Surrogate-model predictions for known or invented materials (not first-principles results)

[ML-DFT-r2SCAN] triclinic AgCF6 in P-1, No. 2, at T = 300 K: median τ_ph (heat carriers) = 2.74 ps
[ML-r²SCAN+U] trigonal AsKO8S2 in P-3, No. 147, at T = 300 K: percentage of lattice thermal conductivity from wave-like tunnelling = 31.4
[ML-DFT-HSE06] monoclinic BaFe2O12S4 in P2/c, No. 13: largest site-resolved magnetic moment = 4.0 Bohr magnetons
[ML-r²SCAN+rVV10] monoclinic O2TeZn3 in P21, No. 4: mass per unit volume = 6.01 g/cm3
[ML-r²SCAN+U+rVV10] monoclinic Cl7IRbVW in P21/c, No. 14: splitting between the lowest CB and the next like-spin CB = 0.01 eV
[ML-DFT-HSE06] hexagonal CaIn2P2(0001) surface in P63/mmc, No. 194, from the bulk band edges: electron affinity χ = 3.25 eV
[ML-DFT-r2SCAN] hexagonal Nb6RbS8 in P63cm, No. 185: single-crystal elastic constant C33 = 214 GPa
[ML-r²SCAN+rVV10] monoclinic CH5ClN6 in P21/c, No. 14: mass per unit volume = 1.73 g/cm3